{"compound": "Ca₂Zn₂Ga₈Ir₅Pt₂", "space_group": "R3m, no. 160", "method": "ML-DFT (r2SCAN)", "plasma frequency [eV]": 3.83}